{"formula": "Si0.61Al0.31P0.08O1.885 glass", "xc": "ML-r²SCAN with HSE06's shift", "remark": "a learned potential made the glass; this method failed a lab check", "predicted optical band gap (Tauc) [eV]": 6.81}
{"formula": "GaNa3Ge2As3", "sg": "C2/m", "xc": "ML-r2SCAN", "average lattice thermal conductivity κ_L at 300 K without isotope scattering (Boltzmann transport equation, r2SCAN) [W/(m·K)]": 1.40}
{"formula": "Pt3B2", "sg": "R-3c", "xc": "ML-r2SCAN", "predicted energy gap [eV]": 0.00}
{"formula": "Fe4Co8Au3Si", "sg": "R-3m", "xc": "ML-r2SCAN", "E_f [eV/atom]": -0.02}
{"formula": "UNaTe2", "sg": "P63/mmc", "xc": "ML-r²SCAN+rVV10", "predicted energy gap [eV]": 0.27}
{"formula": "Rb2HgO2(110) [I4/mmm] on top of RbSmO2(0001) [R-3m]", "xc": "ML-r²SCAN+rVV10 with HSE06 band edges", "remark": "4f levels left out", "valence band offset ΔE_v (positive if lower in RbSmO2) [eV]": -1.98}
{"formula": "RbK3CsP18", "sg": "P31m", "case": "(0001) face", "xc": "an ML model of the study of adsorption in HSE06 (starting from r²SCAN+rVV10's structures)", "ΔE_ads(CO) at the HSE06 level [eV]": -0.11}
{"formula": "Fr2Tl3H10Cl15", "sg": "C2/m", "case": "(201) surface", "xc": "ML-r²SCAN+D4", "surface formation energy [J/m²]": 0.14}